Calculated results with some random noise added

{"formula": "zircon-type HfSiO₄", "case": "(F_O + V_Si) complex", "xc": "approximate DFT-HSE06", "remark": "the host may rearrange around F_O–v_Si(0); F_O–v_Si can rearrange into a lower defect", "transition level below conduction band (0/-3) [eV]": 4.39}
{"formula": "rutile SnO₂", "case": "In_Sn center", "xc": "approximate DFT-HSE06", "transition level below conduction band (0/-1) [eV]": 2.24}
{"formula": "zinc-blende InP", "sg": "F-43m", "case": "C on P's site next to C on P's site", "xc": "approximate DFT-HSE06", "transition level below conduction band (+2/-2) [eV]": 0.8}
{"formula": "theta-Al₂O₃", "sg": "#12", "case": "(Si_Al + V_Al) complex", "xc": "approximate DFT-HSE06", "remark": "the host may rearrange around Si_Al–v_Al(-1)", "transition level below conduction band (-1/-2) [eV]": 4.83}